Estimates from a network trained on simulations for real and hypothetical materials.

ML-r²SCAN predicts that Mg9Sc2Y (R-3m) has a shear modulus of 28 GPa.